{"compound": "KTl2LuF6", "space_group": "#87", "method": "ML-r2SCAN shifted to the HSE06 gap", "efficiency of an ideal solar cell 0.5 μm thick by direct absorption [%]": 0}
{"compound": "Ga2CrN4", "space_group": "P21/m", "method": "ML-r2SCAN shifted to the HSE06 gap", "efficiency of an ideal solar cell 0.5 μm thick by direct absorption [%]": 12}
{"compound": "TlHAsO3", "space_group": "P-1", "method": "ML-r2SCAN shifted to the HSE06 gap", "efficiency of an ideal solar cell 0.5 μm thick by direct absorption [%]": 0}
{"compound": "HoAcS3", "space_group": "#63", "method": "ML-r2SCAN shifted to the HSE06 gap", "efficiency of an ideal solar cell 0.5 μm thick by direct absorption [%]": 7}
{"compound": "C18H12AuKN2O2", "space_group": "#2", "method": "ML-r2SCAN+rVV10 shifted to the HSE06 gap", "efficiency of an ideal solar cell 0.5 μm thick by direct absorption [%]": 3}
{"compound": "LaHfSbO6", "space_group": "#163", "method": "ML-r2SCAN shifted to the HSE06 gap", "efficiency of an ideal solar cell 0.5 μm thick by direct absorption [%]": 0}
{"compound": "LiEuNiF6", "space_group": "#163", "method": "ML-r2SCAN+U shifted to the HSE06 gap", "efficiency of an ideal solar cell 0.5 μm thick by direct absorption [%]": 1}
{"compound": "Ti2Pd2AgBi", "space_group": "I-42d", "method": "ML-r2SCAN shifted to the HSE06 gap", "efficiency of an ideal solar cell 0.5 μm thick by direct absorption [%]": 16}
{"compound": "Li2SnTe2Se", "space_group": "#36", "method": "ML-r2SCAN+rVV10 shifted to the HSE06 gap", "efficiency of an ideal solar cell 0.5 μm thick by direct absorption [%]": 22}
{"compound": "Rb3AsSe16", "space_group": "Fd-3", "method": "ML-r2SCAN+rVV10 shifted to the HSE06 gap", "efficiency of an ideal solar cell 0.5 μm thick by direct absorption [%]": 24}
{"compound": "MnNiSeO3F2", "space_group": "#1", "method": "ML-r2SCAN shifted to the HSE06 gap", "efficiency of an ideal solar cell 0.5 μm thick by direct absorption [%]": 1}
{"compound": "Sr2TaNb3O12", "space_group": "#35", "method": "ML-r2SCAN shifted to the HSE06 gap", "efficiency of an ideal solar cell 0.5 μm thick by direct absorption [%]": 0}
{"compound": "LiAg2AsSe2S", "space_group": "#198", "method": "ML-r2SCAN shifted to the HSE06 gap", "efficiency of an ideal solar cell 0.5 μm thick by direct absorption [%]": 16}
{"compound": "NiSiTaO6", "space_group": "#2", "method": "ML-r2SCAN+U shifted to the HSE06 gap", "efficiency of an ideal solar cell 0.5 μm thick by direct absorption [%]": 23}
{"compound": "AgTlTe5", "space_group": "Cm", "method": "ML-r2SCAN+rVV10 shifted to the HSE06 gap", "efficiency of an ideal solar cell 0.5 μm thick by direct absorption [%]": 10}
{"compound": "MgCAsP", "space_group": "#9", "method": "ML-r2SCAN+rVV10 shifted to the HSE06 gap", "efficiency of an ideal solar cell 0.5 μm thick by direct absorption [%]": 8}